# Estimates from a network trained on simulations for real and hypothetical materials (not calculations)

[ML-r²SCAN] Au1 Mg1 Ni1 (C2/m): ΔHf (incl. SOC) = -0.29 eV/atom
[ML-r²SCAN] Au2 Ba1 Mg2 (I4/mmm): ΔHf (incl. SOC) = -0.67 eV/atom
[ML-r²SCAN+rVV10] La8 Po1 S1 Sb2 Se6 (I4/mmm): ΔHf (incl. SOC) = -2.09 eV/atom
[ML-r²SCAN+rVV10] Rb1 Rh1 Se3 Th1 (P2_1/m): ΔHf (incl. SOC) = -1.43 eV/atom
[ML-r²SCAN] AuGeSiPd3 (I4): ΔHf (incl. SOC) = -0.34 eV/atom
[ML-r²SCAN] Al1 Fe1 Ni1 Zn1 (F-43m): ΔHf (incl. SOC) = -0.21 eV/atom
[ML-r²SCAN] Al3 Hf3 Pt1 Zr2 (P-4m2): ΔHf (incl. SOC) = -0.57 eV/atom
[ML-r²SCAN+rVV10] Cs3 Po3 Si1 (C2/m): ΔHf (incl. SOC) = -0.82 eV/atom
[ML-r²SCAN] La1 Rh1 Sn5 (P4/mmm): ΔHf (incl. SOC) = -0.43 eV/atom
[ML-r²SCAN] As1 Ni2 Sr1 (Cm): ΔHf (incl. SOC) = -0.52 eV/atom
[ML-r²SCAN] B4 Ga3 Zn9 (P-62c): ΔHf (incl. SOC) = 0.07 eV/atom
[ML-r²SCAN+rVV10] PdSi2 (F-43m): ΔHf (incl. SOC) = -0.13 eV/atom